ScIr on H-terminated diamond(001) was studied in ML-r²SCAN, where its interface energy per unit area equals 2.00 J/m2.
Within ML-r²SCAN, Mo$_{3}$Si deposited on AlN(000$\bar{1}$) is found to have an interface energy per unit area of 2.62 J/m2.
Within ML-r²SCAN, RhGa on ZnSe(001) is found to have an interface energy per unit area of 1.17 J/m2.
Within ML-r²SCAN, Ti$_{3}$Pd$_{5}$ deposited on GaP(110) is found to have an interface energy per unit area of 0.31 J/m2.
Er5Ga3 on ZnS(001) was studied in ML-r²SCAN, where its interface energy per unit area equals -2.05 J/m2.
Re deposited on β-Ga$_{2}$O$_{3}$($\bar{2}$01) was studied in ML-r²SCAN, where its interface energy per unit area equals 1.99 J/m2.
ZrMo$_{2}$ deposited on AlGaAs$_{2}$(001) was studied in ML-r²SCAN, where its interface energy per unit area equals 0.21 J/m2.
Within ML-r²SCAN, Sc$_{2}$Pt deposited on Si(110), with segregated Zn is found to have an interface energy per unit area of 0.11 J/m2.
Within ML-r²SCAN, Pd$_{3}$Sn deposited on AlGaSb$_{2}$(001) is found to have an interface energy per unit area of 0.09 J/m2.
Zr$_{3}$Au deposited on InAs(001) was studied in ML-r²SCAN, where its interface energy per unit area equals -0.61 J/m2.
Hf5Si3 on Si(111), with segregated F was studied in ML-r²SCAN, where its interface energy per unit area equals -0.20 J/m2.
Ni$_{2}$In deposited on CdTe(001) was studied in ML-r²SCAN, where its interface energy per unit area equals 0.39 J/m2.
Within ML-r²SCAN, Cr3Ga on Cd2SeTe(001) is found to have an interface energy per unit area of 1.50 J/m2.
MgPd on CdS(10-10) was studied in ML-r²SCAN, where its interface energy per unit area equals 0.10 J/m2.
IrSn2 on 6H-SiC(0001) was studied in ML-r²SCAN, where its interface energy per unit area equals 1.54 J/m2.
W$_{2}$B deposited on c-BN(001) was studied in ML-r²SCAN, where its interface energy per unit area equals 4.54 J/m2.
NiSb deposited on diamond(001) was studied in ML-r²SCAN, where its interface energy per unit area equals 4.27 J/m2.
MoN deposited on GaN(10$\bar{1}$0) was studied in ML-r²SCAN, where its interface energy per unit area equals -1.80 J/m2.
TiGa$_{3}$ deposited on H-terminated diamond(110) was studied in ML-r²SCAN, where its interface energy per unit area equals 0.44 J/m2.
Within ML-r²SCAN, RhSi on c-BN(001) is found to have an interface energy per unit area of 4.24 J/m2.
Within ML-r²SCAN, TaSi$_{2}$ deposited on InAlAs$_{2}$(001) is found to have an interface energy per unit area of 1.60 J/m2.
La$_{5}$Si$_{3}$ deposited on diamond(001) was studied in ML-r²SCAN, where its interface energy per unit area equals 3.43 J/m2.
Ta$_{2}$Ni deposited on Si(111), with segregated Pd was studied in ML-r²SCAN, where its interface energy per unit area equals 0.00 J/m2.
VN deposited on CdZnTe$_{2}$(110) was studied in ML-r²SCAN, where its interface energy per unit area equals 0.91 J/m2.
MoIr deposited on BAs(110) was studied in ML-r²SCAN, where its interface energy per unit area equals 1.59 J/m2.
Within ML-r²SCAN, BePd deposited on GaAs(110) is found to have an interface energy per unit area of 0.96 J/m2.
NbRh$_{3}$ deposited on CdSe(0001) was studied in ML-r²SCAN, where its interface energy per unit area equals 1.01 J/m2.
PdCu3 on InGaP2(110) was studied in ML-r²SCAN, where its interface energy per unit area equals 0.55 J/m2.
Within ML-r²SCAN, Mo$_{3}$Ga deposited on Ge(110) is found to have an interface energy per unit area of 1.36 J/m2.
VIr$_{3}$ deposited on AlP(001) was studied in ML-r²SCAN, where its interface energy per unit area equals 0.99 J/m2.
V$_{3}$Ir deposited on 6H-SiC(0001) was studied in ML-r²SCAN, where its interface energy per unit area equals 2.08 J/m2.
Within ML-r²SCAN, Mo$_{3}$Si deposited on InGaP$_{2}$(001) is found to have an interface energy per unit area of 0.97 J/m2.